Predictions of a model fitted to DFT for known or invented materials (not first-principles results):

an ML model of a dielectric-dependent hybrid with spin–orbit coupling gives the CaSn0.75Zr0.25O3/Na0.5K0.5TaO3 heterojunction (substrate: BaTiO3(001)) (remark: this method failed a lab check) an electron barrier from the first layer into the second of -1.24 eV.
an ML model of a dielectric-dependent hybrid with spin–orbit coupling gives the BaSnO3/NaNbO3 heterojunction (substrate: SrTiO3(001)) (remark: this method failed a lab check) an electron barrier from the first layer into the second of 0.05 eV.
an ML model of a dielectric-dependent hybrid with spin–orbit coupling predicts that the β-Al1.25In0.25Ga0.5O3/β-Ga1.75In0.25O3 heterojunction (substrate: β-Al1.25In0.25Ga0.5O3(001)) (remark: this method failed a lab check) has an electron barrier from the first layer into the second of -0.84 eV.
an ML model of a dielectric-dependent hybrid with spin–orbit coupling gives the β-In0.5Al1.5O3/β-Ga2O3 heterojunction (substrate: β-AlIn0.5Ga0.5O3(010)) (remark: this method failed a lab check) an electron barrier from the first layer into the second of -0.83 eV.
an ML model of a dielectric-dependent hybrid with spin–orbit coupling gives the β-AlGaO3/β-Ga2O3 heterojunction (substrate: β-Al0.25Ga1.75O3(001)) (remark: this method failed a lab check) an electron barrier from the first layer into the second of -0.93 eV.
an ML model of a dielectric-dependent hybrid with spin–orbit coupling predicts that the SrTiO3/Bi0.5Y0.5GaO3 heterojunction (substrate: SrTiO3(001)) (remark: this method failed a lab check) has an electron barrier from the first layer into the second of 1.47 eV.
an ML model of a dielectric-dependent hybrid with spin–orbit coupling predicts that the CaGe0.5Sn0.5O3/Bi0.5La0.5ScO3 heterojunction (substrate: Ba0.5Pb0.5Zr0.5Ge0.5O3(001)) (remark: this method failed a lab check) has an electron barrier from the first layer into the second of 1.07 eV.
an ML model of a dielectric-dependent hybrid with spin–orbit coupling predicts that the Sr0.5Ca0.5Hf0.5Sn0.5O3/LaY0.5Al0.5O3 heterojunction (substrate: BaSnO3(001)) (remark: this method failed a lab check) has an electron barrier from the first layer into the second of 0.66 eV.